| formula | method | remark | n-SBH [eV] |
|---|---|---|---|
| Cmc21 MoP2(010) on P-31m SrSb2O6(10-11) | ML-r2SCAN+rVV10 with HSE06 band edges | this method failed a lab check | 0.78 |
| α-V2C (111) on a trigonal SnS2 (0001) substrate | ML-r2SCAN+rVV10 with HSE06 band edges | this method failed a lab check | 0.57 |
| rock-salt NdSb (100) on an orthorhombic Mg2SiO4 (010) substrate | ML-r2SCAN+rVV10 with HSE06 band edges | this method failed a lab check; 4f levels left out | 2.42 |
| hexagonal Zr (0001) on an InSe (0001) [P6_3/mmc] substrate | ML-r2SCAN+rVV10 with HSE06 band edges | this method failed a lab check | 0.72 |